Estimated by a model fitted to DFT

Formula & Symmetry & Case & Method & Result \\
\hline
InGaZnO$_{4}$ & P2/m, #10 & $\mathrm{Sc_{Zn}}$-$\mathrm{Ti_{Ga}}$, ordered alloy & ML-HSE06 & E$_{bind}$ for neutral pair from neutral constituents (isolated defects minus complex) -0.21 eV \\
Si-I & - & $\mathrm{C_{i}}$-$\mathrm{Fe_{i}}$ & estimated HSE06 & E$_{bind}$ for ($\mathrm{C_{i}}$–$\mathrm{Fe_{i}}$)$^{+}$ from $\mathrm{C_{i}}^{0}$ + $\mathrm{Fe_{i}}^{+}$ (isolated defects minus complex) 1.09 eV \\
zinc-blende GaP & F$\bar{4}$3m, #216 & interstitial S diffusion, doubly negative & ML-predicted r2SCAN & migration barrier 1.15 eV \\
monoclinic HfO$_{2}$ & P2$_{1}$/c, #14 & $\mathrm{Be_{Hf}}$-$\mathrm{Ti_{Hf}}$ & ML-HSE06 & E$_{bind}$ for ($\mathrm{Be_{Hf}}$–$\mathrm{Ti_{Hf}}$)$^{2-}$ from $\mathrm{Be_{Hf}}^{2-}$ + $\mathrm{Ti_{Hf}}^{0}$ (isolated defects minus complex) 0.32 eV \\